All results below come from a machine-learned surrogate that estimates what the named method would give; none is a calculation or measurement. Some random noise has been added.

The table lists the ML-predicted r2SCAN bulk-to-interface segregation energy for In on the Si sublattice at the boundary between Si(001) and a film of amorphous Hf0.5Zr0.5O1.45N0.36 (remark: an idealized interface; a learned potential made the glass) as -0.6 eV.
For the Ru2Si (Co2Si type)/Ge(110) heterointerface hosting interstitial Ru (remark: an idealized interface), the dopant segregation energy at the ML-predicted r2SCAN level of theory is -2.39 eV.
Next is the Ti (hcp)/Si(001) heterointerface hosting one As atom in place of a host Si atom (remark: an idealized interface), where ML-predicted r2SCAN puts the segregation energy (best interface site versus semiconductor bulk, negative values favour pile-up) at -1.00 eV.
As for a single Cu interstitial at the interface of RhGe (MnP type) on Si(001) (remark: an idealized interface), the segregation energy (negative when the best interface site is more stable than a site inside the semiconductor) with ML-predicted r2SCAN comes out at -1.71 eV.
For one S atom in place of a host Ge atom located at the Ge(001)/amorphous Al2Si2O7 boundary (remark: an idealized interface; a learned potential made the glass), the interfacial dopant segregation energy at the ML-predicted r2SCAN level of theory is about -2.7 eV.
Property: interface segregation energy (referenced to the dopant inside the semiconductor, negative if the best interface site attracts it); system: an interface between VGe2 and SiGe(001) containing a substitutional Se atom (remark: an idealized interface); ML-predicted r2SCAN value: -2.2 eV.
When the Ni_i defect at the junction of Y (hcp) and SiGe(001) (remark: an idealized interface) is treated with ML-predicted r2SCAN, the segregation energy per dopant atom is -2.0 eV.
The value we adopt for the ML-predicted r2SCAN segregation energy (energy change on moving the dopant from inside the semiconductor to its most stable interface site) of a single Ti interstitial in the interfacial region of HfSi/SiGe(001) (remark: an idealized interface) is -2.2 eV.
We consider B at a site normally held by Ge at the boundary between Ge(001) and a film of amorphous TiO2 (remark: an idealized interface; a learned potential made the glass), for which the ML-predicted r2SCAN interface segregation energy is -1.9 eV.
In ML-predicted r2SCAN, the dopant segregation energy associated with the CaGe/Ge(110) heterointerface hosting a single Au interstitial (remark: an idealized interface) is -1.94 eV.
Our ML-predicted r2SCAN estimate of the best-site segregation energy for the Sn_Si substitutional defect located at the Si(110)/YC2 (relaxed from COD 1532420) boundary (remark: an idealized interface) is -0.5 eV.
For substitutional Ga on the Si site placed at the TaIr3-on-Si(110) interface (remark: an idealized interface), the interface segregation energy (lowest-energy interface site minus semiconductor bulk site) at the ML-predicted r2SCAN level of theory is about -1.3 eV.
The ML-predicted r2SCAN data give the dopant segregation energy (best interface site relative to the semiconductor interior, negative if the interface is preferred) for interstitial Ru at the interface of SiGe(001) with an overlayer of amorphous La0.9Ga0.1O1.5 (remark: an idealized interface; a learned potential made the glass) as about -0.27 eV.
Estimated dopant segregation energy for Mo3Ge on SiGe(110) with Mg on a host lattice site at the interface (remark: an idealized interface) (ML-predicted r2SCAN): -1.6 eV.
